# Estimates from a network trained on simulations for known or invented materials

Formula	Space group	System	Method	Remark	Result
RhMo15V3Mn12	Ibam	-	ML-DFT (r2SCAN)	-	interband ε2 at 2 eV 32.4
SnCdCu2Se2S2	C2	substitutional Sb impurity at the Sn site (SbSn), growth conditions most conducive to defect formation	ML-r2SCAN with HSE06 band edges	further charges may be stable	defect formation energy ΔHD,q (q = +1, EF = EV) 0.32 eV
KTlS2	R-3m	at 300 K	ML-DFT (r2SCAN)	-	frequency ω at which the normalized cumulative κL reaches 50% 47.0 cm-1
VNb3O8F4	P3m1	-	ML-r2SCAN+SOC	-	spin-splitting energy ΔE (CB) 0.1 meV
Ca5Ag2N4	R-3m	-	ML-r2SCAN shifted to the HSE06 gap	-	refractive index at a wavelength of 589 nm 3.07
Sn7Ni28Dy	P21/m	-	ML-DFT (r2SCAN)	-	volume-normalized absorption cross section of a small nanosphere in water (400–700 nm) 19.8 μm²/μm³
Sn3AuCa3Ge2	P-62m	-	ML-DFT (r2SCAN)	-	real part of the dielectric function at 633 nm -1.6
TaK3Te4	I-43m	-	ML-r2SCAN+rVV10	-	DOS effective mass m*_DOS (holes) 1.32 m_e
Nb2RuS6	Cm	Cl on S's site, in the growth that favours it most	ML-r2SCAN with HSE06 band edges	further charges may be stable	defect formation energy ΔHD,q (q = -1, EF = EV) 2.35 eV
SnNb7AcGeB2	I41md	-	ML-DFT (r2SCAN)	-	lowest-energy plasmon 17.8 eV
CeTaSiNi3Ru	C2/m	-	ML-DFT (r2SCAN)	-	ferromagnetic stabilization energy relative to the lowest competing magnetic order -1 meV per magnetic atom
Rb2GeBr2F4	C2/m	-	ML-r2SCAN+rVV10	-	DOS effective mass m*_DOS (holes) 7.4 m_e
β-ZrNI	-	-	ML-r2SCAN+rVV10	-	lattice vibrational free energy at 100 K 47.0 meV/atom
PtSeO4	P-1	-	ML-r2SCAN and r2SCAN+rVV10	-	double refraction 0.294
InMg2AgSe4	I-42m	-	ML-r2SCAN+rVV10 and r2SCAN	-	maximum longitudinal piezoelectric modulus e 0.26 C/m2
AuCdCrK3F9	P-1	-	ML-DFT (r2SCAN)	-	separation between the lowest conduction band and the next one of the same spin 0.53 eV